Predictions of a model fitted to DFT for known or invented materials

With ML-r2SCAN+rVV10, we obtain for the (010) surface of ZnSiAsSb (Cc) an E_vac − E_VBM of 5.01 eV.